Surrogate-model predictions

Within ML-HSE06, a nickel interstitial beside a copper interstitial in bixbyite In2O3 (remark: shallow levels aren't counted) is found to have a E(+4/+3) − E_VBM of 0.74 eV.